Surrogate-model predictions

We ran surrogate r2SCAN+rVV10 on ScTaO$_{4}$(11-1) (P2/c) covered by ZrC(100) (Fm-3m) (remark: this method failed a lab check: work of separation) and found that its W$_{sep}$ is 1.45 J m-2.
We ran surrogate r2SCAN+rVV10 on LaTe(100) (Fm-3m) covered by PtSe$_{2}$(0001) (P-3m1) and found that its W$_{sep}$ is 1.25 J m-2.
When Rb$_{2}$CaH$_{4}$(001) (I4/mmm) covered by CuSe$_{2}$(101) (Pnnm) is calculated with surrogate r2SCAN+rVV10 (remark: this method failed a lab check: work of separation), the W$_{sep}$ is 0.33 J m-2.
When Ag$_{2}$BaS$_{2}$(0001) (P-3m1) covered by NiSi$_{2}$(110) (Fm-3m) is calculated with surrogate r2SCAN+rVV10 (remark: this method failed a lab check: work of separation), the W$_{sep}$ is 0.98 J m-2.
When Ag(001) on Sr-terminated SrMoO$_{3}$(001) (cubic perovskite type) is calculated with surrogate r2SCAN+rVV10 (remark: this method has passed no lab check, and failed one on pairs that react), the W$_{sep}$ is 1.02 J m-2.
When LaCu$_{2}$(10-11) (P6/mmm) covered by Ta$_{2}$Te$_{3}$(20-1) (C2/m) is calculated with surrogate r2SCAN+rVV10, the W$_{sep}$ is 1.16 J m-2.
When Sc(0001) on CaCO3(10−14) (calcite structure) is calculated with surrogate r2SCAN+rVV10 (remark: this method failed a lab check: a work of adhesion's change between two substrates), the W$_{sep}$ is 1.1 J m-2.
We ran surrogate r2SCAN+rVV10 on FePt(101) (P4/mmm) covered by RuO$_{2}$(101) (P4$_{2}$/mnm) and found that its W$_{sep}$ is 2.65 J m-2.
When TiSi$_{2}$(001) (Fddd) covered by HfRu(100) (Pm-3m) is calculated with surrogate r2SCAN+rVV10, the W$_{sep}$ is 4.77 J m-2.
When AlTi$_{4}$N$_{3}$(0001) (P6$_{3}$/mmc) covered by Pt$_{2}$Si(112) (I4/mmm) is calculated with surrogate r2SCAN+rVV10, the W$_{sep}$ is 4.75 J m-2.
We ran surrogate r2SCAN+rVV10 on TiW(100) (Fd-3m) [bcc (100)] covered by Pd$_{13}$Te$_{3}$(100) (Fd-3m) and found that its W$_{sep}$ is 5.25 J m-2.
We ran surrogate r2SCAN+rVV10 on P4/mbm V3B2(100) on Pm-3m HoTl(100) and found that its W$_{sep}$ is 3.75 J m-2.
We ran surrogate r2SCAN+rVV10 on K$_{2}$MgH$_{4}$(001) (I4/mmm) covered by Ti(10-11) (P6$_{3}$/mmc) (remark: this method failed a lab check: work of separation) and found that its W$_{sep}$ is 0.89 J m-2.
We ran surrogate r2SCAN+rVV10 on Pm-3m TbZn(111) on Fm-3m Au(111) and found that its W$_{sep}$ is 3.14 J m-2.
We ran surrogate r2SCAN+rVV10 on KDyS$_{2}$(10-14) (R-3m) covered by Co$_{2}$Si(001) (Pnma) (remark: this method failed a lab check: work of separation) and found that its W$_{sep}$ is 1.19 J m-2.
We ran surrogate r2SCAN+rVV10 on Mo$_{3}$Te$_{4}$(10-11) (R-3) covered by YNi$_{2}$(100) (Fd-3m) and found that its W$_{sep}$ is 2.23 J m-2.
We ran surrogate r2SCAN+rVV10 on PtGe$_{2}$(110) (Pnnm) covered by Sc$_{3}$InN(100) (Pm-3m) and found that its W$_{sep}$ is 2.64 J m-2.
We ran surrogate r2SCAN+rVV10 on Co(110) (Fm-3m) covered by TiSe(10-10) (P6$_{3}$/mmc) and found that its W$_{sep}$ is 2.82 J m-2.
We ran surrogate r2SCAN+rVV10 on HfB$_{12}$(110) (Fm-3m) covered by Nb$_{3}$Ge(110) (Pm-3n) and found that its W$_{sep}$ is 5.95 J m-2.
When MgTiO$_{3}$(01-12) (R-3) covered by Ni(111) (Fm-3m) is calculated with surrogate r2SCAN+rVV10 (remark: this method failed a lab check: work of separation), the W$_{sep}$ is 1.41 J m-2.
When Ga(010) on BaO-terminated BaSnO$_{3}$(001) (cubic perovskite type) is calculated with surrogate r2SCAN+rVV10 (remark: this method failed a lab check: a work of adhesion's change between two substrates), the W$_{sep}$ is 0.93 J m-2.
We ran surrogate r2SCAN+rVV10 on CaZrO$_{3}$(001) (Pnma) covered by Pb$_{2}$ZrTiO$_{6}$(100) (I4mm) [perovskite (110)] and found that its W$_{sep}$ is 2.36 J m-2.
We ran surrogate r2SCAN+rVV10 on V(110) on Nb2O5(100) (B-type pentoxide structure) (remark: this method failed a lab check: a work of adhesion's change between two substrates) and found that its W$_{sep}$ is 3.91 J m-2.
When BaAgP(10-10) (P6$_{3}$/mmc) covered by CuGaS$_{2}$(101) (I-42d) is calculated with surrogate r2SCAN+rVV10, the W$_{sep}$ is 0.67 J m-2.
We ran surrogate r2SCAN+rVV10 on Sn(100) on LaGaO3(010) (orthorhombic perovskite structure) (remark: this method failed a lab check: a work of adhesion's change between two substrates) and found that its W$_{sep}$ is 1.37 J m-2.
When Rh(111) on PbO(001) (litharge type) is calculated with surrogate r2SCAN+rVV10 (remark: this method failed a lab check: a work of adhesion's change between two substrates), the W$_{sep}$ is 1.26 J m-2.
When Pnma SrRuO3(010) on Pm-3m Cu3Au(110) is calculated with surrogate r2SCAN+rVV10, the W$_{sep}$ is 2.29 J m-2.
When NiAl(110) on Si$_{3}$N$_{4}$(0001) (α-silicon nitride structure) is calculated with surrogate r2SCAN+rVV10 (remark: this method failed its lab check), the W$_{sep}$ is 1.82 J m-2.
When ZnSe(111)A (F-43m) covered by NaTmS$_{2}$(0001) (R-3m) is calculated with surrogate r2SCAN+rVV10, the W$_{sep}$ is 0.63 J m-2.
When MoP$_{2}$(010) (Cmc2$_{1}$) covered by V$_{3}$Si(100) (Pm-3n) is calculated with surrogate r2SCAN+rVV10, the W$_{sep}$ is 3.4 J m-2.
When MoB$_{2}$(10-14) (R-3m) covered by YPt$_{3}$(111) (Pm-3m) is calculated with surrogate r2SCAN+rVV10, the W$_{sep}$ is 3.45 J m-2.
When Ru(0001) (P6$_{3}$/mmc) covered by Pt$_{2}$Si(112) (I4/mmm) is calculated with surrogate r2SCAN+rVV10, the W$_{sep}$ is 3.86 J m-2.